Values estimated by a neural network for materials that may not exist (not simulated directly)

tetragonal PH3C4Cl2O (space group P4_2mc, tetragonal) by ML-r2SCAN+rVV10 → hole effective mass m_h* 5 mₑ
orthorhombic Ni6GaZn4BO13 (space group Pbam, orthorhombic) by ML-r2SCAN+U → hole effective mass m_h* 2.5 mₑ
orthorhombic BiTaSe4 (space group Cmc2_1, orthorhombic) by ML-r2SCAN → hole effective mass m_h* 0.8 mₑ
orthorhombic Ag16Cd7CaS16 (space group Imm2, orthorhombic) by ML-r2SCAN+rVV10 → hole effective mass m_h* 1.1 mₑ
triclinic ZrNa4O4 (space group P-1, triclinic) by ML-r2SCAN → hole effective mass m_h* 13 mₑ
orthorhombic TaCa3As3O (space group Pnma, orthorhombic) by ML-r2SCAN → hole effective mass m_h* 0.9 mₑ
orthorhombic NH4HHfO3 (space group Pccn, orthorhombic) by ML-r2SCAN+rVV10 → hole effective mass m_h* 3.2 mₑ
trigonal InCsAsH (space group P3m1, trigonal) by ML-r2SCAN → hole effective mass m_h* 0.6 mₑ